formula  functional  remark  threshold shift [V]
SiO2/HfO2 (amorphous, oxide dipole layer with W/Zr = 75/25)  ML-r2SCAN  a learned potential made the glass; this method failed a lab check; the HfO2 is largely crystalline  -0.177
amorphous SiO2/HfO2 with an oxide layer of 75% Zr and 25% Th  ML-r2SCAN  a learned potential made the glass; this method failed a lab check; the HfO2 is largely crystalline  -0.177
SiO2/HfO2 (amorphous, oxide dipole layer with Al/Sc = 50/50)  ML-r2SCAN  a learned potential made the glass; this method failed a lab check; the HfO2 is largely crystalline  -0.018
a-SiO2/a-HfO2 interface with P–Na oxide interlayer (cation ratio 50:50, total cation dose 10.9×10¹⁴ cm⁻²)  ML-r2SCAN  a learned potential made the glass; this method failed a lab check; the HfO2 is largely crystalline  -0.994
amorphous SiO2/HfO2 with an oxide layer of 50% Ag and 50% W  ML-r2SCAN  a learned potential made the glass; this method failed a lab check; the HfO2 is largely crystalline  -0.679
amorphous SiO2–HfO2 dielectric stack incorporating an interlayer of gadolinium oxide  ML-r2SCAN  a learned potential made the glass; this method failed a lab check; the HfO2 is largely crystalline  -0.446
amorphous SiO2–HfO2 dielectric stack incorporating an interlayer of tantalum oxide  ML-r2SCAN  a learned potential made the glass; this method failed a lab check; the HfO2 is largely crystalline  -0.220
SiO2/HfO2 (amorphous, oxide dipole layer with Pm/Y = 75/25)  ML-r2SCAN  a learned potential made the glass; this method failed a lab check; the HfO2 is largely crystalline  -0.521
SiO2/HfO2 (amorphous, oxide dipole layer with Mg/Pm = 50/50)  ML-r2SCAN  a learned potential made the glass; this method failed a lab check; the HfO2 is largely crystalline  -0.460
SiO2/HfO2 (amorphous, oxide dipole layer with Al/Bi = 75/25)  ML-r2SCAN  a learned potential made the glass; this method failed a lab check; the HfO2 is largely crystalline  -0.133
SiO2/HfO2 (amorphous, oxide dipole layer with In/Ga = 50/50)  ML-r2SCAN  a learned potential made the glass; this method failed a lab check; the HfO2 is largely crystalline  -0.038
SiO2/HfO2 (amorphous, oxide dipole layer with Na/Sc = 75/25)  ML-r2SCAN  a learned potential made the glass; this method failed a lab check; the HfO2 is largely crystalline  -1.308
SiO2/HfO2 (amorphous, oxide dipole layer with Pm/In = 75/25)  ML-r2SCAN  a learned potential made the glass; this method failed a lab check; the HfO2 is largely crystalline  -0.462
SiO2/HfO2 (amorphous, oxide dipole layer with Li/Th = 75/25)  ML-r2SCAN  a learned potential made the glass; this method failed a lab check; the HfO2 is largely crystalline  -0.838
SiO2/HfO2 (amorphous, oxide dipole layer with Zr/Hg = 75/25)  ML-r2SCAN  a learned potential made the glass; this method failed a lab check; the HfO2 is largely crystalline  -0.457
SiO2/HfO2 (amorphous, oxide dipole layer with Po/Sr = 75/25)  ML-r2SCAN  a learned potential made the glass; this method failed a lab check; the HfO2 is largely crystalline  -0.943
SiO2/HfO2 (amorphous, oxide dipole layer with Ti/Cs = 75/25)  ML-r2SCAN  a learned potential made the glass; this method failed a lab check; the HfO2 is largely crystalline  -0.651
amorphous SiO2/HfO2 gate stack with 10.9×10¹⁴ cations/cm² in its PO_x dipole layer  ML-r2SCAN  a learned potential made the glass; this method failed a lab check; the HfO2 is largely crystalline  -0.478
SiO2/HfO2 (amorphous, oxide dipole layer with Ba/La = 75/25)  ML-r2SCAN  a learned potential made the glass; this method failed a lab check; the HfO2 is largely crystalline  -1.213
amorphous SiO2/HfO2 with an oxide layer of 75% Ag and 25% V  ML-r2SCAN  a learned potential made the glass; this method failed a lab check; the HfO2 is largely crystalline  -0.843
SiO2/HfO2 (amorphous, oxide dipole layer with Sm/Eu = 75/25)  ML-r2SCAN  a learned potential made the glass; this method failed a lab check; the HfO2 is largely crystalline  -0.481
SiO2/HfO2 (amorphous, oxide dipole layer with Te/Ti = 75/25)  ML-r2SCAN  a learned potential made the glass; this method failed a lab check; the HfO2 is largely crystalline  -0.784
SiO2/HfO2 (amorphous, oxide dipole layer with Mg/Sm = 50/50)  ML-r2SCAN  a learned potential made the glass; this method failed a lab check; the HfO2 is largely crystalline  -0.430
amorphous SiO2/HfO2 with an oxide layer of 50% Tc and 50% Te  ML-r2SCAN  a learned potential made the glass; this method failed a lab check; the HfO2 is largely crystalline  -0.484